According to ML-r2SCAN, Fe₃Y deposited on HfO₂ (remark: a learned potential made the glass) has a rigid work of separation of 3.12 J/m^2.
According to ML-r2SCAN+rVV10, Be(0001) on Zr-ended CaZrO3(010) (orthorhombic perovskite structure) (remark: this method failed a lab check) has an ideal work of separation (W_sep) of 1.27 J/m^2.
According to ML-r2SCAN+rVV10 with HSE06 band edges, cubic CdSe(110) contacted by oP₁₀-CrB₄(100) (remark: this method failed a lab check) has a φBn of -0.16 eV.
At the ML-r2SCAN+rVV10 level, Bi(0001) on Ta2C(01−11) (anti-CdI2 structure) (remark: this method failed a lab check) shows an ideal work of separation (W_sep) of 1.30 J/m^2.
At the ML-r2SCAN level, tetragonal tin ditelluride (No. 122) shows a formation energy of -0.14 eV per atom.
At the ML-r2SCAN+rVV10, with HSE06's ε∞ level, monoclinic SbAsO₄ (No. 14) shows a total (electronic + ionic) dielectric constant of 19.7.
According to ML-r2SCAN, a neutral Ni-site vacancy (VNi) in orthorhombic nickel monosilicide (No. 62) (Ni-rich) has a defect formation energy of 2.08 eV.
At the ML-r2SCAN+rVV10 level, CaSn(CO3)2 (P-1) shows a hole effective mass of 3.4 m0.